Surrogate-model predictions

| Formula | Method | Remark | Result |
|---|---|---|---|
| film of Fm-3m Ag(111) on Cmcm TiSi<sub>2</sub>(021) | ML-r2SCAN+rVV10 | - | work per unit area to separate the interface into two free surfaces 2.01 J m-2 |
| film of C2/m Pt<sub>3</sub>Si(11-1) on P4/nmm BiOI(001) | ML-r2SCAN+rVV10 | this method failed a lab check: work of separation | work per unit area to separate the interface into two free surfaces 0.58 J m-2 |
| Ta(110) on TiAl-ended Ti3AlC(001) (antiperovskite structure) | ML-r2SCAN+rVV10 | this method has passed no lab check, and failed one on pairs that react | reversible work per unit area to separate the interface into two free surfaces 3.58 J m-2 |
| R-3m HgIn(10-14) on P63/mmc Sc2O2S(0001) | ML-r2SCAN+rVV10 | this method failed a lab check: work of separation | work per unit area to separate the interface into two free surfaces 0.47 J m-2 |
| Ag(111) on TiAl-ended Ti3AlC(111) (antiperovskite structure) | ML-r2SCAN+rVV10 | this method has passed no lab check, and failed one on pairs that react | reversible work per unit area to separate the interface into two free surfaces 2.82 J m-2 |
| Sr(001) in contact with Si-ended Mo<sub>5</sub>Si<sub>3</sub>(110) | ML-r2SCAN+rVV10 | this method has passed no lab check, and failed one on pairs that react | reversible work per unit area to separate the interface into two free surfaces 1.7 J m-2 |
| Ir(001) in contact with Li<sub>2</sub>O(111) | ML-r2SCAN+rVV10 | this method failed a lab check: a work of adhesion's change between two substrates | reversible work per unit area to separate the interface into two free surfaces 1.06 J m-2 |
| film of P4/mmm FePt(001) on Pnnm CrB<sub>4</sub>(001) | ML-r2SCAN+rVV10 | - | work per unit area to separate the interface into two free surfaces 4.62 J m-2 |
| film of Im-3m Na(100) on P4/mmm CuAu(001) | ML-r2SCAN+rVV10 | - | work per unit area to separate the interface into two free surfaces 1.39 J m-2 |
| Al(001) on MgTiO3(10−14) (ilmenite structure) | ML-r2SCAN+rVV10 | this method failed a lab check: a work of adhesion's change between two substrates | reversible work per unit area to separate the interface into two free surfaces 1 J m-2 |
| film of Fd-3m LaRh<sub>2</sub>(111) on C2/c ZnSiO<sub>3</sub>(110) | ML-r2SCAN+rVV10 | this method failed a lab check: work of separation | work per unit area to separate the interface into two free surfaces 1.82 J m-2 |
| P-3m1 PtTe2(0001) on Pm-3m BaSnO3(100) | ML-r2SCAN+rVV10 | this method failed a lab check: work of separation | work per unit area to separate the interface into two free surfaces 0.53 J m-2 |
| P63/m Nb3Se4(11-20) on Fddd Ag2SO4(111) | ML-r2SCAN+rVV10 | this method failed a lab check: work of separation | work per unit area to separate the interface into two free surfaces 0.67 J m-2 |
| film of Pm-3m ZrIr<sub>3</sub>(111) on Pm-3m LaPb<sub>3</sub>(110) | ML-r2SCAN+rVV10 | - | work per unit area to separate the interface into two free surfaces 2.75 J m-2 |
| film of I4<sub>1</sub>md NbP(001) on I4/mcm Hf<sub>2</sub>Si(211) | ML-r2SCAN+rVV10 | - | work per unit area to separate the interface into two free surfaces 4.02 J m-2 |
| film of Pm-3m NdHg(111) on Cmcm CaAg(010) | ML-r2SCAN+rVV10 | - | work per unit area to separate the interface into two free surfaces 1.37 J m-2 |